N20H20O6 (P-1) by ML-r2SCAN+rVV10 -> hole effective mass mh* 11.0 m_e
C17H16O2 (P-1) by ML-r2SCAN+rVV10 -> hole effective mass mh* 9.3 m_e
NiSO4·Ag2O (C2/c) by ML-r2SCAN+U -> hole effective mass mh* 2.72 m_e
yttrium aluminum technetium oxide (Y₂₄Al₇TcO₄₈) (#1) by ML-r2SCAN -> hole effective mass mh* 28.5 m_e
BN₅Sn₃ (#15) by ML-r2SCAN -> hole effective mass mh* 1.34 m_e
At₂Sr (#164) by ML-r2SCAN+rVV10 -> hole effective mass mh* 0.94 m_e
BHfN₃Nd₂O₂ (#62) by ML-r2SCAN -> hole effective mass mh* 1.00 m_e
As₆Cs₂PTe (#164) by ML-r2SCAN+rVV10 -> hole effective mass mh* 0.55 m_e
thallium plutonium telluride (TlPuTe₂) (#166) by ML-r2SCAN+rVV10 -> hole effective mass mh* 0.52 m_e
AlH₁₃K₁₀NRb₃ (#85) by ML-r2SCAN -> hole effective mass mh* 7.8 m_e
C₈H₁₂Br₂N₆O₄ (#15) by ML-r2SCAN+rVV10 -> hole effective mass mh* 5.3 m_e
C₁₀H₈N₂S₂ (#14) by ML-r2SCAN+rVV10 -> hole effective mass mh* 5.3 m_e